Rough figures, taken from calculations and perturbed at random

Compound & Symmetry & System & Functional & Remark & Result \\
\hline
monoclinic ZrO2 & - & extra, interstitial O atom & approximate HSE06 & - & ε(0/-2) measured down from the conduction band edge 1.94 eV \\
silicon & - & Sn at a site normally held by Si paired with a single Te atom replacing Si at nearest-neighbour distance & approximate HSE06 & - & +1/0 thermodynamic level below the CBM 0.28 eV \\
BN & F-43m & interstitial Mg atoms carrying total charge +2, zinc-blende & approximate HSE06 & - & migration barrier (in all three dimensions) 1.76 eV \\
zinc-blende GaAs & - & single Si atom replacing As with the Li interstitial as its nearest neighbour & approximate HSE06 & - & stabilization energy of the pair in Si_As(-1) + Li_i(+1) → Si_As–Li_i(0) 0.25 eV \\
wurtzite GaN & - & Cd_Ga-Sc_Ga complex & approximate HSE06 & - & binding energy (positive if they attract) (Cd_Ga(0) + Sc_Ga(0) → Cd_Ga–Sc_Ga(0)) -0.44 eV \\
Ga2O3 & - & N_O–V_O pair in charge state -1, β-phase & approximate r2SCAN & - & migration enthalpy (along [0 1 0]) 3.71 eV \\
corundum (Al2O3) & - & Ge on Al's site next to Ti on Al's site & approximate HSE06 & - & depth of the +1/-1 level below the CBM 2.59 eV \\
monoclinic HfO2 & - & nearest-neighbour configuration of the Y_Hf substitutional defect and the Sr_Hf substitutional defect & approximate HSE06 & the host may rearrange around Sr_Hf–Y_Hf(0); the host may rearrange around Sr_Hf(0) & charge-neutral pair binding energy 1.33 eV \\